amorphous Ge$_{11}$Si$_{6}$Se$_{83}$ / an ML model of a learned potential / specific mass 3.84 g/cm^3
NbCs$_{3}$Se$_{4}$ (space group Pnma) / ML-DFT-HSE06 / estimated band gap E$_{g}$ 2.96 eV
IrMnSrO$_{5}$ (space group Pna2$_{1}$) / ML-PBEsol+U / electronic contribution to the dielectric constant 11.4
Al$_{4}$PtY$_{5}$ (space group P4/mmm), one aluminum and one platinum atom with their lattice sites swapped, charge: 0 / ML-DFT-r2SCAN / formation energy of a pair of neighbouring anti-site defects 0.33 eV
Bi5CuS8 (space group C2) / ML-DFT-r2SCAN / r2SCAN electronic dielectric constant 13.6
ReCo$_{6}$Ra$_{2}$Ba$_{6}$O$_{21}$ (space group Fm$\bar{3}$m), (111) surface / ML-r2SCAN+U+rVV10 / ionization energy 4.09 eV
CaC$_{2}$O$_{4}$ (calcium ethanedioate) (space group Pmna) / ML-r2SCAN+rVV10 / estimated band gap E$_{g}$ 3.59 eV
Sr$_{2}$PdO$_{3}$ (101) [Immm] on Pr$_{2}$O$_{3}$ (01$\bar{1}$1) [P$\bar{3}$m1], coincidence cell 3 / ML-r2SCAN+rVV10 with HSE06 band edges (remark: 4f levels left out) / valence-band offset (Sr$_{2}$PdO$_{3}$ minus Pr$_{2}$O$_{3}$) 1.00 eV
MoZr$_{2}$C$_{3}$ (space group C2/m), V$_{\mathrm{C}}^{0}$, under carbon-rich conditions / ML-DFT-r2SCAN / energy of formation 0.20 eV
Mg$_{5}$HfO$_{10}$B$_{2}$ (space group P2/m) / ML-DFT-HSE06 / estimated band gap E$_{g}$ 5.61 eV
film of Pt$_{3}$Sn (111) on Y$_{2}$Si$_{2}$O$_{7}$ (111) / ML-r2SCAN+rVV10 (remark: this method failed a lab check) / interfacial cleavage energy 0.88 J/m^2
ZrVSi–diamond (001) interface / ML-DFT-r2SCAN / interfacial energy γ 3.47 J/m^2
P212121 KAs(001) on F-43m ZnSe(110) / ML-r2SCAN+rVV10 with HSE06 band edges / valence-band offset (KAs minus ZnSe) 2.49 eV
Al$_{3}$AsTe$_{3}$ (space group Pmn2$_{1}$) / ML-r2SCAN+rVV10 / effective mass of electrons 0.36 m0
ZrNCl monolayer contacted by Pd (111) / ML-r2SCAN+rVV10 with HSE06 band edges (remark: this method failed a lab check) / n-type barrier height 0.27 eV
bilayer Mn$_{2}$As$_{2}$S$_{5}$ / ML-r2SCAN+rVV10 (remark: this method failed a lab check) / reversible work of separation per unit interface area 0.321 J/m^2
amorphous 39.8Al$_{2}$O$_{3}$–37.2Ta$_{2}$O$_{5}$–23SiO$_{2}$ (mol%) / ML-DFT-r2SCAN (remark: a learned potential made the glass) / estimated electronic band gap taking tail states into account 3.78 eV
Bi$_{11}$YLaSb$_{3}$ (space group C2), (001) surface / ML-r2SCAN+rVV10 / specific surface energy 0.44 J/m^2
CuNiYGe$_{2}$ (space group P4) / ML-DFT-r2SCAN / shear modulus of elasticity 55 GPa
PtHfSb (space group P$\bar{3}$m1) / ML-r2SCAN+rVV10 / shear modulus of elasticity 24.6 GPa
film of Mo$_{2}$N (001) [I4$_{1}$/amd] on Ba$_{3}$P$_{4}$ (100) [Fdd2] / ML-r2SCAN+rVV10 with HSE06 band edges (remark: this method failed a lab check) / n-type barrier height 0.40 eV
ZrNi$_{2}$Si$_{2}$–InGaP$_{2}$ (001) interface / ML-r2SCAN with HSE06 band edges (remark: this method failed a lab check) / n-type barrier height 0.85 eV
Y2ScN3 (space group P-3m1), interstitial Cd / an ML model of the study of a defect (r2SCAN, against HSE06's band edges) (remark: further charges may be stable) / defect formation energy for a midgap Fermi level, minimized over the allowed atomic chemical potentials 4.68 eV
amorphous S$_{56}$Sb$_{16}$Se$_{28}$ / ML-r2SCAN+D3 (remark: a learned potential made the glass) / estimated electronic gap not counting tail states 1.42 eV
amorphous 52.5TiO$_{2}$–35.8HfO$_{2}$–10.1Y$_{2}$O$_{3}$–1.7B$_{2}$O$_{3}$ (mol%) / ML-DFT-r2SCAN (remark: a learned potential made the glass) / static dielectric constant ε$_{0}$ 22.8
Pd$_{2}$NbYSe$_{5}$ (space group Amm2), (151) surface / ML-r2SCAN+rVV10 / E$_{vac}$ − E$_{F}$ 5.08 eV
film of LaMg (100) [Pm$\bar{3}$m] on ZnS (110) [F$\bar{4}$3m] / ML-r2SCAN+rVV10 with HSE06 band edges (remark: this method failed a lab check) / n-type barrier height 1.09 eV
interface of Al$_{0.75}$Ga$_{0.25}$N with In$_{0.0625}$Al$_{0.9375}$N on GaN(0001) / ML-HSE06 with spin–orbit coupling (remark: this method failed a lab check) / valence-band offset (Al$_{0.75}$Ga$_{0.25}$N minus In$_{0.0625}$Al$_{0.9375}$N) 0.11 eV
WIn$_{2}$BiO$_{8}$ (space group Cmmm) / ML-DFT-HSE06 / estimated band gap E$_{g}$ 0.00 eV
interface of In$_{0.1875}$Al$_{0.8125}$P with InAs on GaAs(001) / ML-HSE06 with spin–orbit coupling (remark: this method failed a lab check) / conduction-band offset (InAs minus In$_{0.1875}$Al$_{0.8125}$P) -0.52 eV
Sn$_{4}$PdNi$_{2}$ (space group C2/m), (110) surface / ML-DFT-r2SCAN / specific surface energy 1.03 J/m^2
Al0.8125Ga0.1875N/In0.125Al0.875N on ZnO(0001) / ML-HSE06 with spin–orbit coupling (remark: this method failed a lab check) / valence-band offset (Al$_{0.8125}$Ga$_{0.1875}$N minus In$_{0.125}$Al$_{0.875}$N) 0.04 eV